# Neural-network predictions (not simulated directly)

monoclinic ordered SnSe$_{0.5}$S$_{0.5}$ in P2$_1$/c / ML-hybrid DFT (HSE06) / estimated VBM–CBM gap: 1.2 eV
trigonal CaIn$_2$Si$_2$ in P$\bar{3}$m1 / ML-hybrid DFT (HSE06) / estimated VBM–CBM gap: 0.0 eV
monoclinic Cu$_2$HgGeTe$_2$Se$_2$ in C2 / ML-HSE06+D3 / estimated VBM–CBM gap: 0.5 eV
triclinic La$_2$MgZrPbO$_8$ in P1 / ML-hybrid DFT (HSE06) / estimated VBM–CBM gap: 3.6 eV
rhombohedral BiCu$_2$TaO$_6$ in R3 / ML-hybrid DFT (HSE06) / estimated VBM–CBM gap: 2.7 eV
CuMgInTe3 in P-4 / ML-hybrid DFT (HSE06) / estimated VBM–CBM gap: 1.6 eV
tetragonal ZrO(SO$_4$) in P4/nmm / ML-hybrid DFT (HSE06) / estimated VBM–CBM gap: 5.5 eV
rhombohedral ZrMo$_7$Se$_{16}$ in R3m / ML-HSE06+D3 / estimated VBM–CBM gap: 0.7 eV
rhombohedral NaTlS$_2$ in R$\bar{3}$m / an ML model of an optimally tuned hybrid with spin-orbit coupling / estimated VBM–CBM gap: 1.7 eV
orthorhombic Mg$_3$Ni$_4$As$_4$ in Immm / ML-hybrid DFT (HSE06) / estimated VBM–CBM gap: 0.0 eV
orthorhombic Na$_3$Ca$_2$CdBiSb$_2$ in Amm2 / ML-hybrid DFT (HSE06) / estimated VBM–CBM gap: 0.9 eV
monoclinic Cs$_2$Tm$_2$Tl$_2$Ge$_5$Te$_{12}$ in P2$_1$/c / ML-hybrid DFT (HSE06) (remark: 4f levels left out) / estimated VBM–CBM gap: 1.3 eV
trigonal KTb$_3$Hf$_4$Sb$_2$Te$_2$O$_{24}$ in P$\bar{3}$ / ML-hybrid DFT (HSE06) (remark: 4f levels left out) / estimated VBM–CBM gap: 4.9 eV
tetragonal Sr$_4$Am$_4$TiRu$_3$O$_{16}$ in I4/mmm / ML-hybrid DFT (HSE06) / estimated VBM–CBM gap: 0.0 eV
monoclinic Ga$_2$HgAs$_6$S$_2$O$_{10}$ in P2$_1$/m / ML-DD-r²SCANH with spin-orbit coupling / estimated VBM–CBM gap: 4.1 eV
La2Cu2AsHf in P-6m2 / ML-hybrid DFT (HSE06) / estimated VBM–CBM gap: 0.0 eV